Estimated by a model fitted to DFT

Pm-3m HoRh(100) on Im-3m Ta(110); ML-r²SCAN+rVV10; work of separation: 4.7 J/m²
FeNi3(111)/YB6(111) interface; ML-r²SCAN+rVV10; work of separation: 3.1 J/m²